{"compound": "YSF(10-10) (P6_3/mmc) deposited on BaTiO3(11-20) (R3m)", "method": "ML-r2SCAN+rVV10 with HSE06 band edges", "VBM of the film relative to the substrate [eV]": 1.54}
{"compound": "Ga2Se3(010) (Cc) deposited on Ge(100) (Fd-3m)", "method": "ML-r2SCAN+rVV10 with HSE06 band edges", "VBM of the film relative to the substrate [eV]": -1.29}
{"compound": "Ge3N4(10-10) (P31c) deposited on Si(110) (Fd-3m), fit 2", "method": "ML-r2SCAN+rVV10 with HSE06 band edges", "VBM of the film relative to the substrate [eV]": -1.46}
{"compound": "InAs(110) (F-43m) deposited on ZnGa2Te4(001) (I-4), fit 2", "method": "ML-r2SCAN+rVV10 with HSE06 band edges", "VBM of the film relative to the substrate [eV]": 0.16}